Machine-learning estimates, not calculations

Ni(111) deposited on M′-fergusonite-structured YTaO4(−111) | surrogate r2SCAN+rVV10 (remark: this method failed a lab check: a work of adhesion's change between two substrates) | reversible work per unit area to separate the interface into two free surfaces: 1.29 J m-2
Li(110) [Im-3m] on top of CaCd2P2(10-11) [P-3m1] | surrogate r2SCAN+rVV10 (remark: this method failed a lab check: work of separation) | work per unit area to separate the interface into two free surfaces: 1.19 J m-2
Sc2C(0001) [P-3m1] on top of Ba5Ta4O15(0001) [P-3m1] | surrogate r2SCAN+rVV10 (remark: this method failed a lab check: work of separation) | work per unit area to separate the interface into two free surfaces: 1.45 J m-2
Bi(0001) deposited on litharge-structured PbO(001) | surrogate r2SCAN+rVV10 (remark: this method failed a lab check: a work of adhesion's change between two substrates) | reversible work per unit area to separate the interface into two free surfaces: 0.31 J m-2